Calculated results with some random noise added

- monoclinic HfO2 (P21/c), Sr at a Hf site beside a Sc_Hf substitution: approximate HSE06 binding energy (positive if they attract) (Sc_Hf(-1) + Sr_Hf(-2) → Sc_Hf–Sr_Hf(-3)) -1.07 eV